Machine-learning estimates for possibly hypothetical materials (not calculations):

LaCu3Fe4O12 (P-1)
functional: ML-HSE06
electronic permittivity: 8.1

BeHfSi3O9 (P-6c2), Be migration by the vacancy mechanism, charge: 2, path: the easiest
functional: ML-r2SCAN on a learned potential's paths
migration barrier: 1.81 eV

potassium tantalate/KxAg1−xNbO3 (x = 0.5) heterojunction (substrate: SrTiO3(001))
functional: an ML model of a dielectric-dependent hybrid with spin–orbit coupling
remark: this method failed a lab check
electron barrier from the first layer into the second: -0.58 eV

amorphous S0.39Ge0.38Si0.23
functional: ML-HSE06
remark: a learned potential made the glass
estimated gap without tail states: 1.95 eV

orthorhombic Be9BO9N (Pmm2)
functional: ML-r2SCAN0
electronic permittivity: 2.95

Cu2InAsO6 (P1)
functional: ML-r2SCAN+U
electron effective mass: 6.6 m_e

triclinic Ga15H18N2 (P-1)
functional: ML-HSE06
estimated band gap: 2.17 eV

amorphous Te0.77Si0.23
functional: ML-r2SCAN+D3
remark: a learned potential made the glass
estimated gap without tail states: 1.20 eV

hexagonal AuSn2As3 (P63/mmc)
functional: ML-r2SCAN+rVV10
bulk modulus: 69 GPa

a-SiO2/a-HfO2 (oxide layer: 50% Eu + 50% Dy)
functional: ML-r2SCAN
remark: a learned potential made the glass; this method failed a lab check; the HfO2 is largely crystalline
threshold shift: -0.417 V

tetragonal HfO2 (101) surface (I41/amd)
functional: an ML model of the study of adsorption in HSE06 (starting from r2SCAN's structures)
adsorption energy of F by HSE06: 1.93 eV

orthorhombic AuSbS (100) surface (Pca21)
functional: ML-r2SCAN+rVV10
surface energy: 0.28 J/m2

monolayer α-In2Se3 (octahedral indium down) contacted by bismuth(0001)
functional: ML-r2SCAN+rVV10
unrelaxed work of separation: 0.35 J/m²

monoclinic GaB4As5 (C2), missing Ga atom (VGa)
functional: ML-r2SCAN+rVV10 with HSE06 band edges
remark: further charges may be stable
transition level above valence band (0/-1): 0.27 eV

CoTl on amorphous Al2O3
functional: ML-r2SCAN
remark: a learned potential made the glass
unrelaxed work of separation: 0.28 J/m²

monolayer WSSe (Se side down) contacted by purple plague (111)
functional: ML-r2SCAN+rVV10
unrelaxed work of separation: 0.48 J/m²

Au2GaSi2 (P-3m1), (01-11) surface
functional: ML-r2SCAN
work function: 4.65 eV

monoclinic Cs3Nb2S11 (C2/c)
functional: ML-r2SCAN+rVV10
electron effective mass: 6.7 m_e

tetragonal Y5Ni2Au (I4/mcm)
functional: ML-r2SCAN
estimated band gap: 0.00 eV

trigonal Rh2Au4N (0001) surface (P-3m1)
functional: ML-r2SCAN
work function: 5.40 eV

ZnxCd1−xSe (x = 0.375)/Al0.9375Ga0.0625As0.8125P0.1875 heterojunction (substrate: Si0.125Ge0.875(001))
functional: ML-HSE06 with spin–orbit coupling
remark: this method failed a lab check
electron barrier from the first layer into the second: 0.59 eV

Fm-3m ZrN(100) on I-42d CuBSe2(101)
functional: ML-r2SCAN+rVV10 with HSE06 band edges
remark: this method failed a lab check
electron barrier: 1.33 eV

crystalline MoVN2/amorphous hafnium silicate stack, interfacial oxygen 4.5 nm⁻²
functional: ML-r2SCAN
remark: a learned potential made the glass
unrelaxed work of separation: 2.13 J/m²

monoclinic ZrZnAl4 (Cc)
functional: ML-r2SCAN
plasma frequency: 4.32 eV